# Output of a DFT surrogate (not calculations)

When P-3m1 Ho2O2Se(0001) on R-3c Fe2O3(0001) is calculated with ML-r2SCAN+rVV10 (remark: this method failed a lab check), the work of separation W_sep is 1.54 J/m2.